ML-r2SCAN meta-GGA gives a crystalline V3MoC4 electrode on a-Al2O3, with 2 O/nm² at the interface (remark: a learned potential made the glass; this method failed a lab check) an effective work function of 4.86 eV.
ML-r2SCAN meta-GGA gives a crystalline Pd3Zr electrode on a-Al2O3 (remark: a learned potential made the glass; this method failed a lab check) an effective work function of 4.34 eV.
ML-r2SCAN meta-GGA predicts that RhNi on amorphous Al2O3 (remark: a learned potential made the glass; this method failed a lab check) has an effective work function of 4.62 eV.
ML-r2SCAN meta-GGA gives a crystalline AgTaN2 electrode on a-ZrO2 (remark: a learned potential made the glass; this method failed a lab check) an effective work function of 4.15 eV.
ML-r2SCAN meta-GGA gives largely disordered Lu3Nb on amorphous SiO2 (remark: a learned potential made the glass; this method failed a lab check) an effective work function of 3.23 eV.
ML-r2SCAN meta-GGA gives a Pb3Sn electrode on a-HfSiO4 (remark: a learned potential made the glass; this method failed a lab check) an effective work function of 4.28 eV.
ML-r2SCAN meta-GGA gives a ZrN electrode on a-Al2O3 (remark: a learned potential made the glass; this method failed a lab check) an effective work function of 3.26 eV.
ML-r2SCAN meta-GGA gives Zr3Au on amorphous HfO2 (remark: a learned potential made the glass; this method failed a lab check) an effective work function of 3.52 eV.
ML-r2SCAN meta-GGA gives a TaSi3 electrode on a-ZrO2, with 7 O/nm² at the interface (remark: a learned potential made the glass; this method failed a lab check) an effective work function of 3.91 eV.
ML-r2SCAN meta-GGA gives an AlCo electrode on a-ZrO2 (remark: a learned potential made the glass; this method failed a lab check) an effective work function of 3.88 eV.
ML-r2SCAN meta-GGA predicts that a Pt3Nb electrode on a-Al2O3, with 7 O/nm² at the interface (remark: a learned potential made the glass; this method failed a lab check) has an effective work function of 6.05 eV.
ML-r2SCAN meta-GGA predicts that Ga3Ti on amorphous HfSiO4 (remark: a learned potential made the glass; this method failed a lab check) has an effective work function of 4.25 eV.
ML-r2SCAN meta-GGA gives a crystalline ZrAlN2 electrode on a-ZrO2 (remark: a learned potential made the glass; this method failed a lab check) an effective work function of 3.52 eV.
ML-r2SCAN meta-GGA predicts that a crystalline OsPt electrode on a-Al2O3, with 4.5 O/nm² at the interface (remark: a learned potential made the glass; this method failed a lab check) has an effective work function of 6.01 eV.
ML-r2SCAN meta-GGA gives crystalline Pd3Hf on amorphous Al2O3 with 4.5 O/nm² between them (remark: a learned potential made the glass; this method failed a lab check) an effective work function of 4.87 eV.
ML-r2SCAN meta-GGA predicts that a crystalline Ta3TiN4 electrode on a-HfO2 (remark: a learned potential made the glass; this method failed a lab check) has an effective work function of 4.69 eV.
ML-r2SCAN meta-GGA gives a crystalline Ir3Tc electrode on a-HfO2, with 2 O/nm² at the interface (remark: a learned potential made the glass; this method failed a lab check) an effective work function of 5.03 eV.
ML-r2SCAN meta-GGA predicts that Mg3Zr on amorphous HfO2 (remark: a learned potential made the glass; this method failed a lab check) has an effective work function of 3.28 eV.
ML-r2SCAN meta-GGA predicts that LuSc on amorphous HfO2 (remark: a learned potential made the glass; this method failed a lab check) has an effective work function of 3.35 eV.
ML-r2SCAN meta-GGA gives a Ru3Bi electrode on a-Al2O3, with 4.5 O/nm² at the interface (remark: a learned potential made the glass; this method failed a lab check) an effective work function of 5.04 eV.
ML-r2SCAN meta-GGA predicts that a W3Os electrode on a-HfO2 (remark: a learned potential made the glass; this method failed a lab check) has an effective work function of 3.97 eV.
ML-r2SCAN meta-GGA gives crystalline W3TaC4 on amorphous ZrO2 (remark: a learned potential made the glass; this method failed a lab check) an effective work function of 4.04 eV.
ML-r2SCAN meta-GGA gives a Sn3Zn electrode on a-Al2O3, with 7 O/nm² at the interface (remark: a learned potential made the glass; this method failed a lab check) an effective work function of 4.97 eV.